# Output of a DFT surrogate for known or invented materials (not calculations)

| crystal | symmetry | case | functional | remark | result |
|---|---|---|---|---|---|
| Ba2Ca3P4 | P21/c | - | ML-r²SCAN | without LO-TO splitting | ω_max(Γ) 364 cm-1 |
| PaSc5C5 | Cm | - | ML-r²SCAN | - | estimated bandgap 0.00 eV |
| Hf11TcC12 | C2/m | - | ML-r²SCAN | - | G-modulus 201 GPa |
| a-La0.78Y0.14Al0.08O1.5 | - | - | ML-r²SCAN+rVV10 | a learned potential made the glass | mass density (ρ) 5.91 g/cm3 |
| a-La0.59Al0.24Ti0.1Si0.07O1.585 | - | - | ML-r²SCAN | a learned potential made the glass | E_form -3.45 eV per atom |
| Si3GeTe4 | R3m | (11-20) surface | ML-r²SCAN | - | chlorine adsorption energy calculated with the r²SCAN functional -0.81 eV |
| Hf2Ni3CuAl2 | P3m1 | - | ML-r²SCAN | - | estimated bandgap 0.00 eV |
| SiPSe | C2 | sulfur-on-phosphorus substitution (S_P) | ML-r²SCAN with HSE06 band edges | further charges may be stable | trap level Et − Ev (+1/0) 1.61 eV |
| amorphous Al42Mg31Si14Hf13 oxide | - | - | ML-r²SCAN | a learned potential made the glass | low-frequency dielectric constant 9.6 |
| Ti23N30 | C2/m | - | ML-r²SCAN | - | K0 231 GPa |
| (001) Pt2GaSi2 surface | P-42m | - | ML-r²SCAN | - | workfunction 4.58 eV |
| fcc indium metal | - | isolated Zn solute atom | ML-r²SCAN | - | E_sol relative to the pure solute element 0.40 eV |